Machine-learning estimates, not calculations

| compound | symmetry | system | method | remark | result |
|---|---|---|---|---|---|
| α-SnO | P4/nmm, no. 129 | Ga–Mg complex (Ga_Sn–Mg_Sn) | ML-HSE06 | shallow levels aren't counted | transition level above valence band (+1/-1) 0.14 eV |
| bixbyite In2O3 | Ia-3, no. 206 | Si–Fe complex (Si_In–Fe_i) | estimated HSE06 | shallow levels aren't counted | transition level above valence band (+3/+2) 1.77 eV |
| monoclinic HfO2 | - | Br–Ni complex (Br_O–Ni_Hf) | ML-predicted HSE06 | shallow levels aren't counted | transition level below conduction band (-2/-3) 0.13 eV |
| β-Si3N4 | - | Sc–Sn complex (Sc_Si–Sn_Si) | ML-HSE06 | shallow levels aren't counted | transition level above valence band (-1/-3) 4.59 eV |